README: all listed values are machine-learned estimates of what the stated method would give and should not be cited as calculations or measurements. Some random noise has been added.

Evaluating the relaxed work of separation for Ce(001)/TaSi₂(101̄1) with 10.8 atoms/nm² of B between film and substrate (remark: this method has passed no lab check, and failed one on pairs that react) with ML-estimated r2SCAN+rVV10 gives 2.9 J m⁻².
The ML-estimated r²SCAN number for the relaxed work of separation of the In(101)/TiSi-terminated Ti₅Si₃(101̄1) junction incorporating 0.58 ML of S (remark: not checked against measurements) is 0.4 J m⁻².
Property: relaxed separation work; system: Ti-terminated TiB₂(0001) covered first with an amount of C equivalent to 2.29 ML and then with Bi(0001) (remark: this method has passed no lab check, and failed one on pairs that react); ML-estimated r2SCAN+rVV10 value: about 0.65 J m⁻².
The ML-estimated r²SCAN value of the work of separation (relaxed, with the impurity staying on whichever surface gives the lower energy) for Ag(111) on rock salt-type TaN(001) with O at 12.3 atoms per nm² between them (remark: not checked against measurements) is about 0.1 J m⁻².
If you need the interfacial work of separation for the Cu(111)/N-terminated tungsten carbide-type TaN(0001) interface after the addition of Cl at an areal density of 3.8 nm^-2 (remark: this method has passed no lab check, and failed one on pairs that react), ML-estimated r2SCAN+rVV10 gives 0.5 J m⁻².
Using ML-estimated r²SCAN, we find that the work of separation (relaxed separated slabs minus the joined interface, per unit area, with the impurity on its preferred side) for the Os(0001)-on-YF₃(001) interface carrying 1/2 ML of N (remark: not checked against measurements) is 0.2 J m⁻².
[ML-estimated r²SCAN] The relaxed work of separation (impurity left on the energetically preferred surface) for a layer of Ni(111) on a substrate of baddeleyite-type ZrO₂(111) with F at an areal density of 5.1 nm^-2 sandwiched between them (remark: not checked against measurements) is 1.05 J m⁻².
For the Fe(110)/BaO-terminated BaTiO₃(001) junction incorporating Cl impurities at 5.3e14 cm⁻² (remark: this method failed a lab check: a work of adhesion's change between two substrates), the relaxed work of separation (cost per unit area of detaching the film, with the impurity on the more favourable face) at the ML-estimated r2SCAN+rVV10 level of theory is 0.5 J m⁻².
Estimated relaxed work of adhesion for Co(0001) on LaScO₃(100) with an amount of N equivalent to 0.21 ML between them (remark: not checked against measurements) (ML-estimated r²SCAN): 1.55 J m⁻².
For Ru(0001) bonded to Ni₂B(101) with a sheet density of 1.1e15 Cl atoms per cm² in between (remark: not checked against measurements), we find the ML-estimated r²SCAN relaxed film-substrate work of separation to be about 0.7 J m⁻².
In ML-estimated r2SCAN+rVV10, the work of separation (relaxed separated slabs minus the joined interface, per unit area, with the impurity on its preferred side) associated with a film of Rh(001) on O-terminated PdCoO₂(0001) with S at a coverage of 0.91 ML at the interface (remark: this method has passed no lab check, and failed one on pairs that react) is about 0.57 J m⁻².
For a film of Ga(010) on CoSi(001) with 12.5 Ti atoms per square nanometre at the interface (remark: this method has passed no lab check, and failed one on pairs that react), the work of separation (relaxed separated slabs minus the joined interface, per unit area, with the impurity on its preferred side) at the ML-estimated r2SCAN+rVV10 level of theory is about 4.3 J m⁻².
Based on ML-estimated r²SCAN, the relaxed work of separation (cost per unit area of detaching the film, with the impurity on the more favourable face) for the RuAl(110)/β-silicon nitride-type Si₃N₄(101̄0) boundary decorated with 9.1e14 atoms/cm² of Al (remark: not checked against measurements) is estimated at 2.04 J m⁻².
In the ML-estimated r²SCAN description of the Sn(100)-on-ZnWO₄(010) interface carrying 4.4 atoms of Cr per square nanometre (remark: not checked against measurements), the interfacial work of separation is 0.4 J m⁻².
In the case of the W(110)/rock salt-type TaN(110) boundary decorated with P at 0.25 monolayer coverage (remark: not checked against measurements), the work of separation (relaxed, with the impurity staying on whichever surface gives the lower energy) from ML-estimated r²SCAN is about 2.7 J m⁻².
At the ML-estimated r²SCAN level, the relaxed interfacial work of separation for the Sn(100)/V-terminated SrVO₃(001) interface with P at 13.7 atoms per nm² (remark: not checked against measurements) is 0.38 J m⁻².
For a system consisting of Ru(0001) in contact with baddeleyite-type ZrO₂(1̄11) across an interface containing a sheet density of 1.4e15 O atoms per cm² (remark: not checked against measurements), the ML-estimated r²SCAN interfacial work of separation is about 0.21 J m⁻².
If ML-estimated r2SCAN+rVV10 is used for Nb(110) deposited over O at 2/3 monolayer coverage on Pb-terminated PbTiO₃(100) (remark: this method failed a lab check: a work of adhesion's change between two substrates), the resulting impurity-modified work of separation is 0.6 J m⁻².
